amorphous ZrMgON (27.7 at.% Zr, 16.2 at.% Mg, 25.2 at.% O and 30.9 at.% N) | ML-r2SCAN with HSE06's shift (remark: a learned potential made the glass; this method failed a lab check) | estimated Tauc optical gap: 3.1 eV
amorphous silicon lead oxide (Si0.75Pb0.25O1.75) | ML-r2SCAN with HSE06's shift (remark: a learned potential made the glass; this method failed a lab check) | estimated Tauc optical gap: 4.7 eV
amorphous hafnium titanium aluminum oxide (Hf0.42Ti0.42Al0.16O1.92) | ML-r2SCAN with HSE06's shift (remark: a learned potential made the glass; this method failed a lab check) | estimated Tauc optical gap: 4.2 eV
amorphous Ge19As16Se50Te15 | ML-r2SCAN with HSE06's shift (remark: a learned potential made the glass; this method failed a lab check) | estimated Tauc optical gap: 1.3 eV
amorphous Se-Te-Sr (17 at.% Te and 13 at.% Sr, balance Se) | ML-r2SCAN with HSE06's shift (remark: a learned potential made the glass; this method failed a lab check) | estimated Tauc optical gap: 1.2 eV
amorphous hafnium aluminum niobium oxide (Hf0.61Al0.28Nb0.11O1.915) | ML-r2SCAN with HSE06's shift (remark: a learned potential made the glass; this method failed a lab check) | estimated Tauc optical gap: 4.5 eV
amorphous Hf-Pb-O (cation ratio Hf:Pb = 95:5) | ML-r2SCAN with HSE06's shift (remark: a learned potential made the glass; this method failed a lab check) | estimated Tauc optical gap: 4.9 eV
amorphous Zr49Al37Zn14 oxynitride with 39% N | ML-r2SCAN with HSE06's shift (remark: a learned potential made the glass; this method failed a lab check) | estimated Tauc optical gap: 3.5 eV
amorphous Te-Se-P (37 at.% Se and 16 at.% P, balance Te) | ML-r2SCAN with HSE06's shift (remark: a learned potential made the glass; this method failed a lab check) | estimated Tauc optical gap: 0.8 eV
amorphous LaBaYON (24.7 at.% La, 9.8 at.% Ba, 8.1 at.% Y, 54.6 at.% O and 2.9 at.% N) | ML-r2SCAN with HSE06's shift (remark: a learned potential made the glass; this method failed a lab check) | estimated Tauc optical gap: 3.5 eV
amorphous Se-Ge-As (25 at.% Ge and 17 at.% As, balance Se) | ML-r2SCAN with HSE06's shift (remark: a learned potential made the glass; this method failed a lab check) | estimated Tauc optical gap: 1.6 eV
amorphous silicon boron phosphorus oxide (Si0.48B0.45P0.07O1.81) | ML-r2SCAN with HSE06's shift (remark: a learned potential made the glass; this method failed a lab check) | estimated Tauc optical gap: 8.1 eV